formula; method; remark; ρ [g/cm³]
glassy NiSeS (atomic ratio Ni:Se:S = 23:74:3); ML-r2SCAN+rVV10; a learned potential made the glass; 4.55
glassy SnSe (atomic ratio Sn:Se = 66:34); ML-r2SCAN+rVV10; a learned potential made the glass; 5.73
amorphous Si69Mg22Zn9 oxide; ML-r2SCAN+rVV10; a learned potential made the glass; 2.65
glassy GeSbSe (atomic ratio Ge:Sb:Se = 16:14:70); ML-r2SCAN+rVV10; a learned potential made the glass; 4.53